β-(AlₓGa₁₋ₓ)₂O₃ (x = 0.375)/β-Al₁.₂₅In₀.₅Ga₀.₂₅O₃ heterostructure, (001) orientation, at the in-plane lattice constant of β-Al₀.₅In₀.₂₅Ga₁.₂₅O₃ by an ML model of a dielectric-dependent hybrid + spin-orbit coupling (remark: this method failed a lab check) → Ec(β-Al₁.₂₅In₀.₅Ga₀.₂₅O₃) - Ec(β-Al₀.₇₅Ga₁.₂₅O₃) -0.1 eV
PbHfₓTi₁₋ₓO₃ (x = 0.75)/NaSbO₃ heterostructure, (001) orientation, at the in-plane lattice constant of Ba₀.₅Pb₀.₅Zr₀.₅Sn₀.₅O₃ by an ML model of a dielectric-dependent hybrid + spin-orbit coupling (remark: this method failed a lab check) → Ec(NaSbO₃) - Ec(PbHf₀.₇₅Ti₀.₂₅O₃) -2.2 eV
BaTiO₃/SrHfₓTi₁₋ₓO₃ (x = 0.5) heterostructure, (001) orientation, at the in-plane lattice constant of NdScO₃ by an ML model of a dielectric-dependent hybrid + spin-orbit coupling (remark: this method failed a lab check) → Ec(SrHf₀.₅Ti₀.₅O₃) - Ec(BaTiO₃) 1.0 eV
β-(AlₓGa₁₋ₓ)₂O₃ (x = 0.75)/β-(AlₓIn₁₋ₓ)₂O₃ (x = 0.75) heterostructure, (010) orientation, at the in-plane lattice constant of β-AlGaO₃ by an ML model of a dielectric-dependent hybrid + spin-orbit coupling (remark: this method failed a lab check) → Ec(β-Al₁.₅In₀.₅O₃) - Ec(β-Al₁.₅Ga₀.₅O₃) -0.8 eV
β-AlₓIn₁₋ₓGaO₃ (x = 0.75)/β-(AlₓGa₁₋ₓ)₂O₃ (x = 0.25) heterostructure, (010) orientation, at the in-plane lattice constant of β-Al₁.₂₅Ga₀.₇₅O₃ by an ML model of a dielectric-dependent hybrid + spin-orbit coupling (remark: this method failed a lab check) → Ec(β-Al₀.₅Ga₁.₅O₃) - Ec(β-Al₀.₇₅In₀.₂₅GaO₃) 0.0 eV
PbSnO₃/BaₓPb₁₋ₓTiO₃ (x = 0.5) heterostructure, (001) orientation, at the in-plane lattice constant of La₀.₅Bi₀.₅ScO₃ by an ML model of a dielectric-dependent hybrid + spin-orbit coupling (remark: this method failed a lab check) → Ec(Ba₀.₅Pb₀.₅TiO₃) - Ec(PbSnO₃) -0.3 eV
β-AlGaO₃/β-Al₀.₇₅In₀.₅Ga₀.₇₅O₃ heterostructure, (010) orientation, at the in-plane lattice constant of β-Al₀.₅In₀.₂₅Ga₁.₂₅O₃ by an ML model of a dielectric-dependent hybrid + spin-orbit coupling (remark: this method failed a lab check) → Ec(β-Al₀.₇₅In₀.₅Ga₀.₇₅O₃) - Ec(β-AlGaO₃) -1.1 eV
LaAlO₃/BaTiO₃ heterostructure, (001) orientation, at the in-plane lattice constant of BaSnO₃ by an ML model of a dielectric-dependent hybrid + spin-orbit coupling (remark: this method failed a lab check) → Ec(BaTiO₃) - Ec(LaAlO₃) -1.8 eV